Estimated by a model fitted to DFT

monoclinic HfO2, As_Hf-In_Hf pair
functional: surrogate HSE06
remark: shallow levels aren't counted
+1/0 ionization level above the VBM: 0.5 eV